Surrogate-model predictions

* Fm-3m Pb(100) on Cmcm BaCu4S3(021): surrogate r2SCAN+rVV10 (remark: this method failed a lab check: work of separation) W_sep 0.75 J/m^2
* tetragonal CoPt(001)/hexagonal AlN(10-10) junction: surrogate r2SCAN+rVV10 (remark: this method failed a lab check: work of separation) W_sep 2.59 J/m^2
* cubic Mo3Si(100)/orthorhombic Ca2Sn(100) junction: surrogate r2SCAN+rVV10 (remark: this method failed a lab check: work of separation) W_sep 2.09 J/m^2
* rhombohedral PdCoO2(01-12)/orthorhombic ScAlN2(010) [wurtzite (10-10)] junction: surrogate r2SCAN+rVV10 (remark: this method failed a lab check: work of separation) W_sep 1.68 J/m^2
* F-43m BAs(110) on Pmc21 ScAlN2(010) [wurtzite (10-10)]: surrogate r2SCAN+rVV10 W_sep 2.91 J/m^2
* rhombohedral Ga2O3(01-12)/orthorhombic TlAgTe(100) junction: surrogate r2SCAN+rVV10 W_sep 0.6 J/m^2
* rhombohedral CrGeTe3(0001)/orthorhombic Ca3GeO(011) junction: surrogate r2SCAN+rVV10 W_sep 0.71 J/m^2
* rhombohedral NiS(11-20)/orthorhombic Y3Ge5(001) junction: surrogate r2SCAN+rVV10 W_sep 1.68 J/m^2
* monoclinic Pd7Se2(100)/hexagonal Ta2GaC(0001) junction: surrogate r2SCAN+rVV10 W_sep 4.35 J/m^2
* orthorhombic Co2Si(100)/tetragonal ZrO2(100) junction: surrogate r2SCAN+rVV10 (remark: this method failed a lab check: work of separation) W_sep 2.01 J/m^2
* cubic AuZn(110)/tetragonal NbP(103) junction: surrogate r2SCAN+rVV10 W_sep 1.98 J/m^2
* monoclinic Te2O5(001)/orthorhombic Si2N2O(110) junction: surrogate r2SCAN+rVV10 W_sep 2.55 J/m^2
* Fm-3m DyH2(111) on Fm-3m LaP(100): surrogate r2SCAN+rVV10 (remark: this method failed a lab check: work of separation) W_sep 1.15 J/m^2
* cubic LuMg(110)/tetragonal Nb3Si(110) junction: surrogate r2SCAN+rVV10 W_sep 3.03 J/m^2
* cubic LiBr(100)/rhombohedral PrAlO3(01-12) junction: surrogate r2SCAN+rVV10 W_sep 0.77 J/m^2
* C2/c Nb2O5(001) on C2/c GdNbO4(110): surrogate r2SCAN+rVV10 W_sep 1.25 J/m^2
* hexagonal Nb2GaC(0001)/cubic RbBr(100) junction: surrogate r2SCAN+rVV10 (remark: this method failed a lab check: work of separation) W_sep 0.47 J/m^2
* D022 NbGa3(101)/cubic CuI(110) junction: surrogate r2SCAN+rVV10 (remark: this method failed a lab check: work of separation) W_sep 1.11 J/m^2
* RuAl(110) deposited on Si-terminated X1 oxyorthosilicate-type La2SiO5(010): surrogate r2SCAN+rVV10 (remark: this method failed a lab check: a work of adhesion's change between two substrates) W_sep 1.04 J/m^2
* hexagonal YCu5(0001)/fcc Al(111) junction: surrogate r2SCAN+rVV10 W_sep 3.47 J/m^2
* Bi(0001) deposited on Ti-terminated 211 MAX-type Ti2GaC(0001): surrogate r2SCAN+rVV10 (remark: this method has passed no lab check, and failed one on pairs that react) W_sep 2.2 J/m^2
* D03 LaMg3(110)/orthorhombic Na2PtO2(011) junction: surrogate r2SCAN+rVV10 (remark: this method failed a lab check: work of separation) W_sep 1.01 J/m^2
* orthorhombic Fe3C(110)/tetragonal MnPd(110) junction: surrogate r2SCAN+rVV10 W_sep 3.37 J/m^2
* Pm-3m Ti3AlN(110) on I4/mmm La2O2Te(103): surrogate r2SCAN+rVV10 (remark: this method failed a lab check: work of separation) W_sep 1.88 J/m^2